ML-r2SCAN+rVV10 predicts that NaTlNpTe3 (P21/m) has a vibrational free energy at 200 K of -29.2 meV per atom.
ML-DFT-r2SCAN predicts that B1 C1 Cl4 N1 Pb3 Sn1 (R3) has a vibrational free energy at 200 K of 12.4 meV per atom.
ML-r2SCAN+rVV10 predicts that Sc1 Te6 Y1 (Amm2) has a vibrational free energy at 200 K of -15.9 meV per atom.
ML-r2SCAN+rVV10 predicts that Mg3In6SiTeS16 (P42/m) has a vibrational free energy at 200 K of 17.9 meV per atom.
ML-DFT-r2SCAN gives Ga1 Ir1 O6 Si1 (P-31c) a vibrational free energy at 200 K of 76.8 meV per atom.
ML-DFT-r2SCAN predicts that Cd1 Mg4 Te5 (P3m1) has a vibrational free energy at 200 K of -6.8 meV per atom.
ML-r2SCAN+U gives As1 Mg1 Ni2 O8 V1 (P2_1) a vibrational free energy at 200 K of 66.9 meV per atom.
ML-DFT-r2SCAN predicts that Mn2 O6 Rh1 Zr1 (P2_1/c) has a vibrational free energy at 200 K of 53.4 meV per atom.
ML-r2SCAN+U predicts that Cr1 Fe1 O4 (Cm) has a vibrational free energy at 200 K of 64.9 meV per atom.
ML-r2SCAN+rVV10 predicts that Co1 Si1 Ti1 (P4/nmm) has a vibrational free energy at 200 K of 39.9 meV per atom.
ML-DFT-r2SCAN predicts that CoSc2S4 (Fd-3m) has a vibrational free energy at 200 K of 26.5 meV per atom.
ML-DFT-r2SCAN predicts that B1 O3 Se3 Y3 (P-1) has a vibrational free energy at 200 K of 41.9 meV per atom.